A fitted model's guesses for possibly hypothetical materials (not simulated directly).

Y₂GaAl(0 1 0) (P2₁/m, monoclinic) / ML-r²SCAN+rVV10 / workfunction 3.0 eV
GdSi contact on 3C-SiC(001) / ML-r²SCAN with HSE06 band edges (remark: this method failed a lab check; 4f levels left out) / n-SBH 0.5 eV
CsF(100)/cubic GeTe(111) interface / ML-r²SCAN+rVV10 with HSE06 band edges / Ev(CsF) - Ev(GeTe) -3.4 eV
CdAs₂ (cadmium diarsenide) (I4₁22, tetragonal), O-on-As substitution (O_As) / ML-r²SCAN+rVV10 with HSE06 band edges (remark: further charges may be stable) / trap level Et − Ev (+1/0) 0.9 eV
Ca9La8Y6Ge6S42 (C2/m) / ML-r²SCAN+rVV10 (remark: without LO-TO splitting) / ω_max(Γ) 423 cm⁻¹
SrCaO₂ (I4₁/amd, tetragonal), Li-on-Ca substitution (Li_Ca) / ML-r²SCAN with HSE06 band edges (remark: further charges may be stable) / acceptor ionization energy (0/−1) 0.9 eV
Si₃WSe₈ (Cm, monoclinic) / ML-r²SCAN+rVV10 / incompressibility 26 GPa
Mg2CdO3 (Immm) / ML-DFT (r2SCAN) / estimated band-gap energy 2.4 eV
Ca2OCl2 (R-3m) / ML-r²SCAN+rVV10 / shear modulus G 16 GPa
Li2Mn(SO4)2 (P21/c) / ML-hybrid DFT (HSE06) / ε∞ 2.4
cubic CdSe(110)/Cr₂AlC(0001), coincidence cell 2 / ML-r²SCAN+rVV10 (remark: this method failed a lab check) / interfacial work of separation 2.5 J/m2
V(110) coating on LiCl(110) (rock salt structure) / ML-r²SCAN+rVV10 with HSE06 band edges / n-SBH 2.5 eV
Ba₂Zn₄SiAg₃Pd₃ (R3̄m, rhombohedral) / ML-hybrid DFT (HSE06) / estimated band-gap energy 0.0 eV
NaHoS₂ (R3̄m, rhombohedral) / ML-hybrid DFT (HSE06) / ε∞ 4.7
amorphous hafnium strontium titanium oxide (Hf₀.₅₉Sr₀.₃₈Ti₀.₀₃O₁.₆₂) / ML-DFT (r2SCAN) (remark: a learned potential made the glass) / DC dielectric constant 16
NaLi₂Sc₃Te₂Se₄ (P1, triclinic), Li self-interstitial (Liᵢ), at the allowed chemical potentials that minimize its formation energy / ML-r²SCAN with HSE06 band edges (remark: further charges may be stable) / formation energy with the Fermi level at midgap -0.1 eV
Mg3MnTe4 (P-3m1) / ML-hybrid DFT (HSE06) / estimated band-gap energy 1.7 eV
Na₅Pr₄Si₄O₁₆F (I4̄, tetragonal), N-on-O substitution (N_O) / ML-r²SCAN with HSE06 band edges (remark: further charges may be stable; 4f levels left out) / trap level Et − Ev (+1/0) 1.5 eV
Cs₂CO₃ (cesium carbonate) (C2/c, monoclinic), Cs self-interstitial (Csᵢ) / ML-r²SCAN with HSE06 band edges (remark: further charges may be stable) / trap level Et − Ev (+1/0) 4.7 eV
YOF(0001)/LaSF(101) interface, coincidence cell 3 / ML-r²SCAN+rVV10 with HSE06 band edges / Ev(YOF) - Ev(LaSF) -1.7 eV
VAsO₄ (P2₁/c, monoclinic) / ML-hybrid DFT (HSE06) (remark: without LO-TO splitting) / ω_max(Γ) 962 cm⁻¹
AlMg3Si2 (Pmn21), (001) surface / ML-DFT (r2SCAN) / specific surface energy 0.7 J/m2
Sn₃Ga₂Al (Cmmm, orthorhombic) / ML-DFT (r2SCAN) / estimated band-gap energy 0.0 eV
Fe-P-Co amorphous alloy (13 at.% P and 6 at.% Co, balance Fe) / ML-DFT (r2SCAN) (remark: a learned potential made the glass) / gravimetric density 7.4 g/cc
amorphous Ba0.7Zr0.3O1.3 on GaN / ML-r²SCAN with hybrid band edges (remark: a learned potential made the glass; this method failed a lab check) / conduction band discontinuity (barrier for electrons) 1.4 eV
Gd₃InCo(1 1 1) (Pm3̄m, cubic) / ML-r²SCAN+rVV10 / workfunction 3.5 eV
La₄₀Zn₅Sn₄Ru₆ (C2/m, monoclinic) / ML-DFT (r2SCAN) / Drude plasma frequency 1.6 eV
BaMnP4 (Pnnm) / ML-DFT (r2SCAN) / shear modulus G 43 GPa
Sc₂ZrSb₃ (I4/mmm, tetragonal) / ML-r²SCAN+rVV10 / E_f -1.0 eV atom⁻¹
Mg₁₅ZnSe₈S₈ (Fmm2, orthorhombic), Se vacancy (V_Se), at the allowed chemical potentials that minimize its formation energy / ML-r²SCAN with HSE06 band edges (remark: further charges may be stable) / formation energy with the Fermi level at midgap 2.3 eV
CuAs16Rh7 (P-62m) / ML-DFT (r2SCAN) / estimated band-gap energy 0.0 eV
crystalline Os3SnC4 on amorphous HfO2 / ML-DFT (r2SCAN) (remark: a learned potential made the glass; this method failed a lab check) / effective workfunction Φ_eff 4.4 eV